Estimated by a model fitted to DFT

Within ML-r²SCAN+rVV10, bcc Mo(110) on cubic NiMnSb(110) is found to have a work per unit area to separate the interface into two free surfaces of 3.49 J m⁻².
Within ML-r²SCAN+rVV10, α-Ti3SiC2(0001) on ferroelectric orthorhombic ZrO2(100) (remark: this method failed a lab check: work of separation) is found to have a work per unit area to separate the interface into two free surfaces of 3.24 J m⁻².
fcc Au(111) on phase III KNO3(11-20) was studied in ML-r²SCAN+rVV10 (remark: this method failed a lab check: work of separation), where its work per unit area to separate the interface into two free surfaces equals 0.4 J m⁻².
cubic ScPt3(100) on CsCl-type TlCl(110) was studied in ML-r²SCAN+rVV10 (remark: this method failed a lab check: work of separation), where its work per unit area to separate the interface into two free surfaces equals 1.12 J m⁻².
Within ML-r²SCAN+rVV10, rhombohedral Al2O3(01-12) on orthorhombic Ag2BaSnS4(001) is found to have a work per unit area to separate the interface into two free surfaces of 0.71 J m⁻².
Within ML-r²SCAN+rVV10, Cmcm YGe(001) on P63/mmc SrCuAs(0001) (remark: this method failed a lab check: work of separation) is found to have a work per unit area to separate the interface into two free surfaces of 1.15 J m⁻².
fcc Al(100) on trirutile MgSb2O6(001) was studied in ML-r²SCAN+rVV10 (remark: this method failed a lab check: work of separation), where its work per unit area to separate the interface into two free surfaces equals 4.61 J m⁻².
rhombohedral SrCN2(01-12) on orthorhombic BaMgF4(010) was studied in ML-r²SCAN+rVV10, where its work per unit area to separate the interface into two free surfaces equals 0.98 J m⁻².
Within ML-r²SCAN+rVV10, orthorhombic BaPd(010) on orthorhombic Pd3S(111) is found to have a work per unit area to separate the interface into two free surfaces of 2.05 J m⁻².
Within ML-r²SCAN+rVV10, Pnma Ir3Si4(100) on Pnma PtGe(001) is found to have a work per unit area to separate the interface into two free surfaces of 3.46 J m⁻².
Within ML-r²SCAN+rVV10, Fm-3m PbF2(111) on Cmcm KCuO2(010) is found to have a work per unit area to separate the interface into two free surfaces of 0.21 J m⁻².
Within ML-r²SCAN+rVV10, P6/mmm TiB2(10-11) on Pnma IrSi(010) is found to have a work per unit area to separate the interface into two free surfaces of 3.67 J m⁻².
K(110) on a V-terminated VB2(0001) substrate was studied in ML-r²SCAN+rVV10 (remark: this method has passed no lab check, and failed one on pairs that react), where its reversible work per unit area to separate the interface into two free surfaces equals 0.82 J m⁻².
tetragonal CuMnAs(001) on perovskite GdScO3(100) was studied in ML-r²SCAN+rVV10 (remark: this method failed a lab check: work of separation), where its work per unit area to separate the interface into two free surfaces equals 1.49 J m⁻².
R-3m Pt2Te3(0001) on P63/mmc ScTe(10-10) was studied in ML-r²SCAN+rVV10, where its work per unit area to separate the interface into two free surfaces equals 0.28 J m⁻².
Y(0001) on a Ta-terminated tungsten carbide-type TaN(10−11) substrate was studied in ML-r²SCAN+rVV10 (remark: this method has passed no lab check, and failed one on pairs that react), where its reversible work per unit area to separate the interface into two free surfaces equals 3.1 J m⁻².
rhombohedral RbLaS2(10-14) on trigonal ZrS2(0001) was studied in ML-r²SCAN+rVV10, where its work per unit area to separate the interface into two free surfaces equals 0.39 J m⁻².
Within ML-r²SCAN+rVV10, cubic Cu3Au(110) on trigonal BeF2(10-11) (remark: this method failed a lab check: work of separation) is found to have a work per unit area to separate the interface into two free surfaces of 0.62 J m⁻².
orthorhombic SrSn(001) on β-BeO2H2(001) was studied in ML-r²SCAN+rVV10 (remark: this method failed a lab check: work of separation), where its work per unit area to separate the interface into two free surfaces equals 0.48 J m⁻².
cubic TbHg(100) on orthorhombic Cu2SnTe3(101) was studied in ML-r²SCAN+rVV10, where its work per unit area to separate the interface into two free surfaces equals 1.97 J m⁻².
Fm-3m YH2(111) on Fm-3m Al(100) was studied in ML-r²SCAN+rVV10, where its work per unit area to separate the interface into two free surfaces equals 1.51 J m⁻².
hexagonal Ta3AlC2(0001) on trigonal MgBr2(0001) was studied in ML-r²SCAN+rVV10 (remark: this method failed a lab check: work of separation), where its work per unit area to separate the interface into two free surfaces equals 0.2 J m⁻².
Ir(111) on TaN-ended TaN(0001) (ε-TaN structure) was studied in ML-r²SCAN+rVV10 (remark: this method has passed no lab check, and failed one on pairs that react), where its reversible work per unit area to separate the interface into two free surfaces equals 3.09 J m⁻².
Pnma CuSbS2(001) on Pm-3m RbGeI3(100) was studied in ML-r²SCAN+rVV10, where its work per unit area to separate the interface into two free surfaces equals 0.31 J m⁻².
Within ML-r²SCAN+rVV10, L12 Ni3Si(111) on trigonal GeO2(10-11) (remark: this method failed a lab check: work of separation) is found to have a work per unit area to separate the interface into two free surfaces of 1.96 J m⁻².
hexagonal Ti(0001) on hexagonal Sr(0001) was studied in ML-r²SCAN+rVV10, where its work per unit area to separate the interface into two free surfaces equals 1.92 J m⁻².
Within ML-r²SCAN+rVV10, tetragonal TiAl(101) on rock-salt ErAs(100) is found to have a work per unit area to separate the interface into two free surfaces of 1.9 J m⁻².
hexagonal WS2(0001) on fluorite-type HgF2(110) was studied in ML-r²SCAN+rVV10, where its work per unit area to separate the interface into two free surfaces equals 0.36 J m⁻².
Within ML-r²SCAN+rVV10, orthorhombic IrGe(011) on tetragonal Pd4S(110) is found to have a work per unit area to separate the interface into two free surfaces of 3.13 J m⁻².
cubic Ni3Ge(111) on cubic InAs(111)A was studied in ML-r²SCAN+rVV10 (remark: this method failed a lab check: work of separation), where its work per unit area to separate the interface into two free surfaces equals 1.73 J m⁻².
CrB-type TaB(001) on tetragonal TiH2(101) was studied in ML-r²SCAN+rVV10, where its work per unit area to separate the interface into two free surfaces equals 3.45 J m⁻².
hexagonal Hf3Al3C5(0001) on rhombohedral SnSb2Te4(0001) was studied in ML-r²SCAN+rVV10 (remark: this method failed a lab check: work of separation), where its work per unit area to separate the interface into two free surfaces equals 1.48 J m⁻².